Neural-network predictions for real and hypothetical materials (not first-principles results):

Compound & Space group & Method & Estimated band gap [eV] \\
\hline
PbZn$_{2}$GeN$_{4}$ & Pmn2$_{1}$ & ML-HSE06 & 1.20 \\